Properties predicted by machine learning for known or invented materials (not simulated directly):

Q: What does ML-r²SCAN+rVV10 with HSE06 band edges give for Cu at an interstitial site (Cuᵢ) in Pt2 S6 Sn1 (space group C2/m, no. 12) (defect formation energy minimized over growth conditions) (remark: further charges may be stable)?
A: The formation energy with the Fermi level at midgap is 0.49 eV.

Q: What does ML-r²SCAN+rVV10 give for Cs1 I3 K1 Li1 (space group Cmcm, no. 63)?
A: The effective mass (holes) is 2.35 m_0.

Task: estimate the ML model of a learned potential result for Al₂₇.₉Si₁₁.₆Ti₂.₁O₃₆.₈N₂₁.₆ glass.
Answer: density 2.94 g/cm3

Q: What does ML-DFT (r2SCAN) give for the (0001) surface of Ni5Ag2 (space group P-3m1)?
A: The work function Φ is 4.40 eV.